# A fitted model's guesses

At the ML-DFT (r2SCAN) level, the La-Cr compound La4Cr23 [Pm-3n] shows a dip reflectance of 47.6 %. At the ML-DFT (r2SCAN) level, NaAl13 [Fm-3c] shows a dip reflectance of 78.6 %. At the ML-DFT (r2SCAN) level, the V-Cr-Ni-Mo compound V12CrNiMo6 [R-3m] shows a dip reflectance of 57.1 %. At the ML-DFT (r2SCAN) level, the Cu-Er-Nb compound Cu2ErNb [Pmmn] shows a dip reflectance of 46.2 %.